Estimates, from a fitted model

Columns: ML-estimated lattice parameter a [angstroms]; ML-estimated T_m [K]; ML-estimated atomic volume Ω [Å³]
Sc2NiAg (F-43m, cubic) = 5.371, 1400, 17.79
BaAlAgP2 (I4/mmm) = 4.274, 1600, 22.8
BaCaSbF (P4/nmm, tetragonal) = 4.711, 1500, 28.6
TiRuIn (P-62c, hexagonal) = 6.45, 1600, 16.77
Cs2Ca2C3O9 (R3, rhombohedral) = 7.05, 1200, 15.40
ScTeRh2 (Fm-3m) = 6.184, 1800, 16.75
Al2.2814N0.0466Ge0.684Ni1.988 (P-3m1, trigonal) = 5.358, 1400, 13.55
CaRbFe4Sb4 (P4/mmm, tetragonal) = 4.188, 1300, 23.3
GeO (Fm-3m, cubic) = 4.753, 1000, 14.33
Cu3MnO6N6 (P-31m, trigonal) = 7.62, 620, 13.22
InPbIO2 (I4/mmm, tetragonal) = 4.283, 1200, 21.3
TlIn2Te3Br (Fm-3m, cubic) = 10.71, 810, 34.5
HfAg2F6 (P42/mnm) = 5.467, 860, 14.38
Fe3Sb4(OF)6 (I-43m) = 9.38, 1000, 14.82
Yb2Si2Pd3 (R-3m, rhombohedral) = 6.88, 1600, 17.55
N3O4 (I-43d, cubic) = 9.35, 260, 13.57
AlCaFGe (P3m1, trigonal) = 3.933, 1300, 18.58
CeCuGe4Rh8 (I4/mcm, tetragonal) = 8.19, 1600, 14.98
Ga0.91Sn0.09Pd (P213, cubic) = 6.80, 1200, 15.28
KSn2F5 (P42/nbc) = 8.00, 640, 18.58
Ruddlesden-Popper K3Ni2F7 = 4.131, 1300, 14.17
Ba0.25Sr0.75Br2O6 (Pa-3, cubic) = 8.21, 800, 16.42
YMn4In4.8Al3.2 (I4/mmm) = 7.35, 1300, 18.33
La2NiHC3 (P4/mbm, tetragonal) = 7.78, 1500, 14.45
Li6.45PS4O1.25Br0.55 (F-43m, cubic) = 10.07, 1200, 16.14
Fe0.88Co0.12Pt (P4/mmm, tetragonal) = 3.015, 1700, 13.72
Cr4Se2S (R-3m, rhombohedral) = 5.680, 1400, 16.10
IrOs2 (P63/mmc, hexagonal) = 2.727, 3000, 13.96
AgBi(PTe3)2 (R-3, rhombohedral) = 7.15, 760, 30.4
AlCo3GeS2 (R-3m, rhombohedral) = 5.451, 1300, 13.74
SbH2Br6 (Fm-3m, cubic) = 9.08, 380, 28.2
NbCrIn (P63/mmc, hexagonal) = 4.130, 1600, 16.93